Estimates, from a fitted model

Columns: ML-estimated bulk modulus [GPa]; ML-estimated average volume per atom [Å³]
Ag6W10O33 | 80 13.12
AgSi$_{3}$AlO$_{8}$ | 77 13.58
NaNi2P2 | 100 14.11
Ta$_{11}$Cr$_{2}$Se$_{8}$ | 90 18.80
InBi$_{2}$Te$_{4}$ | 36 32.7
CuPrO$_{3}$ (Pnma) | 160 11.48
CeBiSe$_{2}$O (P4/nmm) | 72 23.7
Nd2Sn2S7 | 73 22.1
Na$_{2}$Li$_{2}$Gd$_{2}$V$_{4}$O$_{15}$ | 69 13.22
Mo12Sm3V2 | 170 17.79
VSi$_{1.94}$Ge$_{0.06}$ (P6$_{4}$22) | 170 12.90
Ru$_{0.2}$Fe$_{0.823}$Sb | 100 17.82
Pt3N | 240 13.58
BaTi(GeO$_{3}$)$_{3}$ | 100 14.12
Ca$_{2}$Fe$_{2}$I$_{4}$O$_{15}$ | 62 14.33
Ni$_{3}$Se | 140 12.64